Formula	Space group	Case	Method	Remark	Result
Sr5Au2	C2/c	-	ML-DFT-HSE06	-	estimated bandgap 0.00 eV
Hf<sub>12</sub>Zn<sub>3</sub>Ga<sub>4</sub>AgRh<sub>4</sub>	P-6	-	ML-DFT-r2SCAN	-	plasma frequency ω<sub>p</sub> 2.28 eV
Y<sub>61</sub>Ta<sub>11</sub>B<sub>28</sub> metallic glass (at.%)	-	-	ML-DFT-r2SCAN	a learned potential made the glass	formation energy per atom (E<sub>form</sub>) 0.00 eV atom⁻¹
rhombohedral CrI<sub>3</sub>(0001) on a tetragonal AlInAs<sub>2</sub>(112) [zincblende (110)] substrate	-	-	ML-r2SCAN+rVV10 with HSE06 band edges	-	valence-band edge of CrI<sub>3</sub> above that of AlInAs<sub>2</sub> -0.77 eV
Cu<sub>3</sub>Au(111) in contact with Ni<sub>2</sub>Si(100) (Co2Si structure)	-	-	ML-r2SCAN+rVV10	this method failed a lab check	interface separation energy 3.00 J/m2
IrAl<sub>5</sub>	R-3c	(10-10) facet	ML-DFT-r2SCAN	-	surface energy per unit area 1.23 J/m2
Rh3PdBe3	I4mm	-	ML-DFT-r2SCAN	-	estimated bandgap 0.00 eV
In<sub>0.5</sub>Ga<sub>0.5</sub>As<sub>0.8125</sub>P<sub>0.1875</sub>/In<sub>0.5</sub>Ga<sub>0.5</sub>P<sub>0.75</sub>Sb<sub>0.25</sub> heterojunction, strained to InP (001)	-	-	ML-HSE06 + SOC	this method failed a lab check	conduction-band edge of In<sub>0.5</sub>Ga<sub>0.5</sub>P<sub>0.75</sub>Sb<sub>0.25</sub> above that of In<sub>0.5</sub>Ga<sub>0.5</sub>As<sub>0.8125</sub>P<sub>0.1875</sub> 0.35 eV
a-Ca<sub>0.61</sub>La<sub>0.33</sub>B<sub>0.06</sub>O<sub>1.07</sub>N<sub>0.08</sub>	-	-	ML-r2SCAN with HSE06's shift	a learned potential made the glass; this method failed a lab check	estimated optical band gap (Tauc) 3.50 eV
amorphous Ag68Rb18Na8P6 oxide	-	-	ML-DFT-r2SCAN	a learned potential made the glass	static relative permittivity ε<sub>r</sub> 14.3
SrGeTeO6	P-31c	-	ML-DFT-r2SCAN	-	r2SCAN high-frequency relative permittivity 3.23
C9H14Br2O2	P-1	-	ML-DFT-r2SCAN	-	isotopically pure average lattice thermal conductivity at 300 K (r2SCAN, BTE) 1.23 W/mK
a-Sr<sub>2</sub>La<sub>2</sub>O<sub>5</sub>/1L WSe<sub>2</sub> stack	-	-	ML-r2SCAN with hybrid band edges	a learned potential made the glass; this method failed a lab check	conduction band offset (CBO, Sr<sub>2</sub>La<sub>2</sub>O<sub>5</sub> minus WSe<sub>2</sub>) 2.82 eV
Si	Im-3m	dilute Sn solute	ML-DFT-r2SCAN	-	solution energy relative to the elemental solute 1.36 eV
CdSe<sub>1−x</sub>Te<sub>x</sub> (x = 0.6875)/In<sub>0.875</sub>Ga<sub>0.125</sub>As<sub>0.125</sub>P<sub>0.875</sub> heterojunction, strained to CdS<sub>0.625</sub>Te<sub>0.375</sub> (110)	-	-	ML-HSE06 + SOC	this method failed a lab check	conduction-band edge of In<sub>0.875</sub>Ga<sub>0.125</sub>As<sub>0.125</sub>P<sub>0.875</sub> above that of CdSe<sub>0.3125</sub>Te<sub>0.6875</sub> -0.50 eV
C<sub>11</sub>H<sub>15</sub>NO<sub>2</sub>	P2<sub>1</sub>	-	ML-r2SCAN+rVV10	-	average electron effective mass 6.0 m0